Estimates, from a fitted model

Columns: ML-estimated Young's modulus [gigapascals]; ML-estimated Debye characteristic temperature [K]
Hf$_{0.05}$Ta$_{0.95}$C$_{0.94}$: 504 585
As$_2$O$_7$Zr: 110 432
Ta$_{0.58}$Ti$_{0.39}$V$_{0.03}$C$_{0.96}$N$_{0.04}$: 516 662
NdMn$_{4.38}$Fe$_{1.62}$Ge$_6$: 200 418
Ti$_{0.6}$Ta$_{0.4}$C: 517 714
Ti$_{0.13}$W$_{0.87}$C: 594 651
W$_2$S: 180 276
RhCu$_7$: 140 331
Hf0.05Zr0.95N0.94: 390 550
Gd3Al3.6Co0.4: 110 310
Zr2V3AgO12: 90 381
Ba$_{0.85}$Sr$_{0.15}$O (Fm$\bar{3}$m, cubic): 100 294
MgY10Si2Ge6: 130 347
Sc0.3Lu1.7Sn2O7: 240 492
Eu$_7$Ge$_{39}$: 90 275
Fe$_5$Sn$_2$: 120 306
CrCoPd: 210 390
Co8Ru5: 300 474
Pt$_{4.46}$Rh$_{1.54}$: 220 279
Ti$_{0.9}$Hf$_{0.1}$: 120 342
terbium(III) telluride: 69 203
Na$_5$Ni$_3$N$_3$: 61 330
Al$_{2.2}$Pt$_{1.8}$: 210 344
Ce$_{2.85}$Gd$_{0.15}$Ni$_2$B$_2$N$_3$: 190 364
Y$_4$N$_5$ (Pbam, orthorhombic): 220 507
Ba$_3$Mo$_2$O$_9$: 67 276
Ca2Fe5B2O10: 120 459
Be$_3$Ni$_2$Se$_2$S$_3$: 100 347
Ce0.99Cr0.01Te3: 61 182
KPr$_2$AgTe$_4$: 45 170
Mg$_{0.21}$Cd$_{0.49}$Al$_{0.15}$Li$_{0.15}$B$_2$: 250 707
W$_2$AlC: 290 389